Compound; Symmetry; Theory; Result
NaAg3Ti2O6; P6322; ML-DFT-r2SCAN; r2SCAN electronic dielectric constant 6.4
CoO(OH); R3m; ML-r2SCANh; optical permittivity ε_opt 5.0
Ba₂Nd₃TeH₄O₉; C2/m; ML-r2SCAN and HSE06; optical permittivity ε_opt 3.9
NdBe₃P₃; P6₃/mmc; ML-DFT-HSE06; optical permittivity ε_opt 11
Sn₃O₂F₂; P1̄; ML-DFT-HSE06; optical permittivity ε_opt 4.7
MgAlSiN₃; Cc; ML-DFT-r2SCAN; r2SCAN electronic dielectric constant 4.1
Na₁₀Be₄Si₄O₁₇; P4̄3m; ML-DFT-HSE06; optical permittivity ε_opt 2.3
LiCdSbO₃; P1̄; ML-r2SCANh; optical permittivity ε_opt 3.9
ordered Hf₀.₅Zr₀.₅Mo₂O₈; P42₁2; ML-DFT-r2SCAN; r2SCAN electronic dielectric constant 3.9
CaHfS3; Pnma; ML-DFT-HSE06; optical permittivity ε_opt 6.9
Na₄Be₃O₅; C2/c; ML-DFT-HSE06; optical permittivity ε_opt 2.5
Rb₅TlF₆; C2/m; ML-DFT-r2SCAN; optical permittivity ε_opt 2.3
Ac₃GaCoRe₂O₁₃; P1̄; ML-DFT-r2SCAN; r2SCAN electronic dielectric constant 6.3
Ti6MnPb3O16; C2/c; ML-DFT-r2SCAN; r2SCAN electronic dielectric constant 5.8
La(SeO₃)F; P1̄; ML-DFT-r2SCAN; r2SCAN electronic dielectric constant 3.1
K2MgOsSe2O11; C2/m; ML-DFT-HSE06; optical permittivity ε_opt 3.1
Sr₂Sc₂SiBi₆S₁₆; P2₁/c; ML-r2SCAN and r2SCAN+rVV10; optical permittivity ε_opt 8
Rb₃Ca₂As₄I₃O₂₁; P312; ML-DFT-r2SCAN; r2SCAN electronic dielectric constant 3.0
Sr₄AsPCl₂; P2/m; ML-r2SCAN and r2SCAN+rVV10; optical permittivity ε_opt 4.9
CdBr₂; I4/m; ML-r2SCAN+rVV10 and HSE06; optical permittivity ε_opt 3.6
MgSc₂GeO₆; R3; ML-DFT-r2SCAN; optical permittivity ε_opt 4.0
Tl₂Sn₂Si₂O₇; P3̄m1; ML-DFT-HSE06; optical permittivity ε_opt 4.1
MnTh2Se5; C2/c; ML-DFT-HSE06; optical permittivity ε_opt 9
Ca₆Mn₂Nb₂O₁₃; C2; ML-DFT-r2SCAN; optical permittivity ε_opt 4.1